None of the values below was calculated or measured; each is a machine-learned estimate of what the named method would yield. Some random noise has been added.

Using surrogate DFT-r2SCAN, we find that the best-site segregation energy (interface minus semiconductor interior) for the Cd/Si (100) heterointerface hosting the Ge-on-Si substitution (remark: an idealized interface) is about -0.3 eV.
Property: relaxed work of separation (impurity left on the energetically preferred surface); system: berlinite-structured AlPO4 (10-12) covered first with Al at an areal density of 8.9 nm^-2 and then with Mo (110) (remark: this method failed a lab check: a work of adhesion's change between two substrates); surrogate r2SCAN+rVV10 value: 1.5 J/m^2.
The entry for interstitial Cr located at the Si (111)/CaGe2 (CaSi2 type) boundary (remark: an idealized interface) records the surrogate DFT-r2SCAN segregation energy as -0.84 eV.
The predicted pairing energy for neutral defects (energy released on pairing) for a vacancy of Sn next to Si on O's site in alpha-SnO (P4/nmm), using surrogate DFT-HSE06, is about 2.3 eV.
Next is a defect pair of the Al interstitial and the vanadium interstitial in alpha-quartz SiO2 (P3_221), where surrogate DFT-HSE06 puts the binding energy (positive if they attract) (between neutral defects) at 0.53 eV.
For a system consisting of Fe on Si's site next to interstitial Nb in diamond cubic Si (Fd-3m), the surrogate DFT-HSE06 E<sub>bind</sub> (neutral pair from neutral constituents, positive = bound) is 2.4 eV.
For reference, the surrogate DFT-r2SCAN interfacial dopant segregation energy for Te at a site normally held by Si located at the Si (111)/WP2 boundary (remark: an idealized interface) is -1.8 eV.
Next is the RuAl (110)/In2O3 (110) (bixbyite type) stack with Ti at 0.17 monolayer coverage between the layers (remark: this method failed a lab check: a work of adhesion's change between two substrates), where surrogate r2SCAN+rVV10 puts the interfacial work of separation at about 2.6 J/m^2.
The surrogate DFT-HSE06 value of the binding energy (positive if they attract) (between neutral defects) for a platinum–sulfur defect pair (Pt_Si–S_Si) in diamond cubic Si is 1.7 eV.
For the Au_i defect placed at the Pd5B2 (relaxed from COD 1525620)-on-Si (111) interface (remark: an idealized interface), the segregation energy (energy change on moving the dopant from inside the semiconductor to its most stable interface site) expected from surrogate DFT-r2SCAN is -1.96 eV.
Surrogate DFT-HSE06 puts the incremental binding energy (separate cluster and interstitial minus the combined complex, all neutral) for one Ru atom in an interstitial position bound to a single Bi3V defect in diamond-cubic Ge (Fd-3m) at about 1.4 eV.
The surrogate DFT-HSE06 number for the binding energy (positive if they attract) (between neutral defects) of a vacancy of Si next to N on Si's site in zinc-blende SiGe (F-43m, an ordered alloy) is about 1.3 eV.
